Surrogate-model predictions for possibly hypothetical materials (not calculations)

Calculations on the interface of GaP$_{0.8125}$As$_{0.1875}$ with Ge, pseudomorphic on GaAs(001) with ML-HSE06 + SOC (remark: this method failed a lab check) yield a band offset VBM(first layer) − VBM(second layer) of -0.78 eV.
Calculations on the interface of In$_{0.4375}$Al$_{0.5625}$As$_{0.75}$P$_{0.25}$ with In$_{0.3125}$Al$_{0.1875}$Ga$_{0.5}$P, pseudomorphic on Ge(001) with ML-HSE06 + SOC (remark: this method failed a lab check) yield a band offset VBM(first layer) − VBM(second layer) of 0.21 eV.
With ML-HSE06 + SOC, we obtain for MgS0.9375Se0.0625/In0.125Al0.875As0.625Sb0.375 on GaAs(001) (remark: this method failed a lab check) a band offset VBM(first layer) − VBM(second layer) of -2.49 eV.
Calculations on the interface of Al$_{0.6875}$Ga$_{0.3125}$As$_{0.5625}$P$_{0.4375}$ with Al$_{0.625}$Ga$_{0.375}$As$_{0.8125}$P$_{0.1875}$, pseudomorphic on Si$_{0.625}$Ge$_{0.375}$(001) with ML-HSE06 + SOC (remark: this method failed a lab check) yield a band offset VBM(first layer) − VBM(second layer) of -0.19 eV.
With ML-HSE06 + SOC, we obtain for the interface of In$_{0.4375}$Al$_{0.5625}$As$_{0.5625}$Sb$_{0.4375}$ with Ga$_{0.1875}$In$_{0.8125}$As, pseudomorphic on GaSb(001) (remark: this method failed a lab check) a band offset VBM(first layer) − VBM(second layer) of 0.03 eV.
With ML-HSE06 + SOC, we obtain for the interface of Ga$_{0.1875}$Al$_{0.8125}$P with AlP, pseudomorphic on InP(001) (remark: this method failed a lab check) a band offset VBM(first layer) − VBM(second layer) of 0.12 eV.
Calculations on the interface of Ga$_{0.3125}$In$_{0.6875}$P with In$_{0.3125}$Al$_{0.5}$Ga$_{0.1875}$As$_{0.625}$P$_{0.375}$, pseudomorphic on In$_{0.125}$Ga$_{0.875}$As(001) with ML-HSE06 + SOC (remark: this method failed a lab check) yield a band offset VBM(first layer) − VBM(second layer) of -0.04 eV.
Calculations on In0.5625Al0.4375P/In0.125Ga0.875As0.375P0.625 on In0.432Ga0.568As(110) with ML-HSE06 + SOC (remark: this method failed a lab check) yield a band offset VBM(first layer) − VBM(second layer) of -0.51 eV.
With ML-HSE06 + SOC, we obtain for the interface of In$_{0.125}$Al$_{0.125}$Ga$_{0.75}$As$_{0.375}$P$_{0.625}$ with Al$_{0.6875}$In$_{0.3125}$P, pseudomorphic on Si(001) (remark: this method failed a lab check) a band offset VBM(first layer) − VBM(second layer) of 0.51 eV.
Calculations on the interface of Ga$_{0.1875}$In$_{0.8125}$As with AlAs, pseudomorphic on InP(001) with ML-HSE06 + SOC (remark: this method failed a lab check) yield a band offset VBM(first layer) − VBM(second layer) of 0.48 eV.
With ML-HSE06 + SOC, we obtain for the interface of AlAs with ZnSe, pseudomorphic on GaAs(001) (remark: this method failed a lab check) a band offset VBM(first layer) − VBM(second layer) of 0.46 eV.
Calculations on the interface of Al$_{0.1875}$In$_{0.8125}$As with MgSe$_{0.9375}$S$_{0.0625}$, pseudomorphic on InP(001) with ML-HSE06 + SOC (remark: this method failed a lab check) yield a band offset VBM(first layer) − VBM(second layer) of 1.84 eV.
With ML-HSE06 + SOC, we obtain for the interface of Ga$_{0.5}$In$_{0.5}$As with Al$_{0.8125}$In$_{0.1875}$As, pseudomorphic on InP(001) (remark: this method failed a lab check) a band offset VBM(first layer) − VBM(second layer) of 0.34 eV.
With ML-HSE06 + SOC, we obtain for In0.4375Al0.5625As0.0625P0.4375Sb0.5/Al0.5625Ga0.4375As0.4375Sb0.5625 on InP(001) (remark: this method failed a lab check) a band offset VBM(first layer) − VBM(second layer) of -0.10 eV.
With ML-HSE06 + SOC, we obtain for GaSb/In0.6875Ga0.3125As on InP(001) (remark: this method failed a lab check) a band offset VBM(first layer) − VBM(second layer) of 0.79 eV.
With ML-HSE06 + SOC, we obtain for the interface of In$_{0.125}$Al$_{0.4375}$Ga$_{0.4375}$As with Al$_{0.3125}$Ga$_{0.6875}$As$_{0.625}$Sb$_{0.375}$, pseudomorphic on In$_{0.75}$Ga$_{0.25}$P(110) (remark: this method failed a lab check) a band offset VBM(first layer) − VBM(second layer) of -0.48 eV.
Calculations on the interface of Ge$_{0.78125}$Si$_{0.21875}$ with Hg$_{0.3125}$Zn$_{0.6875}$S$_{0.375}$Se$_{0.625}$, pseudomorphic on Ge(001) with ML-HSE06 + SOC (remark: this method failed a lab check) yield a band offset VBM(first layer) − VBM(second layer) of 1.09 eV.
With ML-HSE06 + SOC, we obtain for the interface of Ga$_{0.25}$Al$_{0.75}$N with In$_{0.1875}$Al$_{0.5}$Ga$_{0.3125}$N, pseudomorphic on AlN(10$\bar{1}$0) (remark: this method failed a lab check) a band offset VBM(first layer) − VBM(second layer) of -0.57 eV.
With ML-HSE06 + SOC, we obtain for the interface of Ga$_{0.25}$In$_{0.75}$As with Ga$_{0.875}$Al$_{0.125}$Sb, pseudomorphic on In$_{0.9375}$Al$_{0.0625}$As(001) (remark: this method failed a lab check) a band offset VBM(first layer) − VBM(second layer) of -0.52 eV.
Calculations on In0.75Ga0.25As0.8125Sb0.1875/In0.375Al0.625As0.4375Sb0.5625 on In0.625Al0.375Sb(001) with ML-HSE06 + SOC (remark: this method failed a lab check) yield a band offset VBM(first layer) − VBM(second layer) of 0.12 eV.
With ML-HSE06 + SOC, we obtain for In0.5625Al0.1875Ga0.25P/Al0.1875Ga0.8125As on GaAs(001) (remark: this method failed a lab check) a band offset VBM(first layer) − VBM(second layer) of -0.45 eV.
With ML-HSE06 + SOC, we obtain for the interface of Ga$_{0.6875}$In$_{0.3125}$As with GaSb$_{0.4375}$P$_{0.5625}$, pseudomorphic on GaAs(110) (remark: this method failed a lab check) a band offset VBM(first layer) − VBM(second layer) of -0.14 eV.
Calculations on In0.5625Ga0.4375P/In0.3125Ga0.6875P on Al0.5Ga0.5As(001) with ML-HSE06 + SOC (remark: this method failed a lab check) yield a band offset VBM(first layer) − VBM(second layer) of -0.05 eV.
Calculations on Al0.4375Ga0.5625Sb/Cd0.8125Mg0.1875S0.5625Se0.4375 on InP(001) with ML-HSE06 + SOC (remark: this method failed a lab check) yield a band offset VBM(first layer) − VBM(second layer) of 1.94 eV.